Rough figures, taken from calculations and perturbed at random

crystal; space group; case; theory; remark; result
monoclinic HfO2; -; nearest-neighbor pair of Y on the Hf site and a La atom occupying a Hf site; approximate HSE06; the host may rearrange around La_Hf–Y_Hf(0); transition level for 0/-2 relative to the VBM 1.17 eV
silicon; -; S_Si-Cl_i pair; approximate HSE06; "the host may rearrange around S_Si–Cl_i(-1); at or just beyond a band edge in HSE06"; energy of the 0/-1 transition above the valence band top 1.1 eV
4H-SiC; -; 1NN complex of Si substituting for C with the F interstitial; approximate HSE06; -; E(+3/+1) − E_VBM 0.9 eV
Al2O3; R-3c; +1 state of Ga in interstitial configuration, corundum; approximate r2SCAN; -; rate-limiting migration barrier (in all three dimensions) 1.44 eV
β-Ga2O3; C2/m; one C atom in place of a host O atom paired with a single Li atom replacing Ga at nearest-neighbour distance; approximate HSE06; "C_O–Li_Ga(+4) has rearranged away from the named sites; C_O(+5) may not be converged"; binding energy when E_F lies at the host's own trapped hole's level 5.55 eV
Hf0.5Zr0.5O2 in hafnia's polar orthorhombic form, with Hf and Zr in alternate (001) planes; -; nearest-neighbour configuration of the Hf monovacancy and one Ta atom in place of a host Hf atom; approximate HSE06; "the host may rearrange around Ta_Hf–v_Hf(0); v_Hf(0) can rearrange into a lower defect; the host may rearrange around v_Hf(0); v_Hf can rearrange into a lower defect"; binding energy (positive if they attract) (between neutral defects) 3.74 eV
wurtzite AlN; -; Zr_i(+4); approximate r2SCAN; In r2SCAN a form with the displaced host atom further from the guest, or the host further rearranged, lies up to 0.6 eV below the lowest compact form; migration barrier (within the (0 0 1) plane) 2.41 eV
cubic In2O3; -; Si on In's site next to interstitial O; approximate HSE06; -; +2/+1 ionization level above the VBM 0.78 eV